Surrogate-model predictions

Calculations on IrO2(100) with a Co(0001) overlayer with ML-r²SCAN+rVV10 (remark: this method has passed no lab check, and failed one on pairs that react) yield a work of separation of 3.2 J/m².